Estimated by a model fitted to DFT

formula, functional, remark, result
hexagonal copper aluminum oxide (10-10) with a platinum(110) overlayer, estimated r2SCAN+rVV10, this method failed a lab check: work of separation, work of separation (WoS) 1.38 J m⁻²
P6/mmm ZrB2(11-20) on P63/mmc TaS2(0001), estimated r2SCAN+rVV10, -, work of separation (WoS) 1.49 J m⁻²
magnesium diboride (10-10) with a trinickel diselenide (01-12) overlayer, estimated r2SCAN+rVV10, -, work of separation (WoS) 1.49 J m⁻²
Fd-3m HfW2(100) on R-3c LaCuO3(01-12), estimated r2SCAN+rVV10, -, work of separation (WoS) 8.19 J m⁻²
actinium dihydride (111) with a TiRe(100) overlayer, estimated r2SCAN+rVV10, -, work of separation (WoS) 2.61 J m⁻²
lanthanum(111) on B-terminated molybdenum diboride (0001) (rhombohedral molybdenum diboride structure), estimated r2SCAN+rVV10, "this method has passed no lab check, and failed one on pairs that react", interfacial cleavage energy 3.9 J m⁻²
Pm-3m SrZrO3(100) on P63/mmc MoTe2(0001), estimated r2SCAN+rVV10, -, work of separation (WoS) 0.48 J m⁻²
YMg(100) with an iridium(100) overlayer, estimated r2SCAN+rVV10, -, work of separation (WoS) 4.92 J m⁻²
Pm-3n Nb3Pt(111) on P4/mmm NbIr(101), estimated r2SCAN+rVV10, -, work of separation (WoS) 4.5 J m⁻²
NbRh3(110) with a hafnium dodecaboride (110) overlayer, estimated r2SCAN+rVV10, -, work of separation (WoS) 5.12 J m⁻²
SrCaSi(001) with a PdHg(101) overlayer, estimated r2SCAN+rVV10, this method failed a lab check: work of separation, work of separation (WoS) 1.6 J m⁻²
AuSn(0001) with a molybdenum disilicide (001) overlayer, estimated r2SCAN+rVV10, -, work of separation (WoS) 2.45 J m⁻²
ilmenite-type calcium stannate (10-14) with a zirconium disilicide (021) overlayer, estimated r2SCAN+rVV10, this method failed a lab check: work of separation, work of separation (WoS) 1.74 J m⁻²
MgCu2(111) with a PrMg(111) overlayer, estimated r2SCAN+rVV10, -, work of separation (WoS) 2.32 J m⁻²
molybdenum(110) on tungsten monoboride (112) (α-MoB structure), estimated r2SCAN+rVV10, "this method has passed no lab check, and failed one on pairs that react", interfacial cleavage energy 5.01 J m⁻²
Au(111) on VN(001) (rock salt structure), estimated r2SCAN+rVV10, "this method has passed no lab check, and failed one on pairs that react", interfacial cleavage energy 1.51 J m⁻²